non-crystalline Si–Hf–O–N (19.3 at.% Si, 18.5 at.% Hf, 35.5 at.% O and 26.7 at.% N) was studied in ML-r2SCAN with HSE06's shift (remark: a learned potential made the glass; this method failed a lab check), where its estimated Tauc gap equals 3.99 eV.
K2O3Ti in Pnma was studied in ML-r²SCAN, where its electronic permittivity by r2SCAN equals 3.01.
O5Rb2Ti2 (001) in C2/m was studied in ML-r²SCAN, where its ionization potential equals 4.99 eV.
β-Sc0.25Ga1.75O3/β-Al1.5Ga0.5O3 on β-Al0.75Ga1.25O3(010) was studied in an ML model of a dielectric-dependent hybrid+SOC (remark: this method failed a lab check), where its hole barrier from the first layer into the second equals 0.16 eV.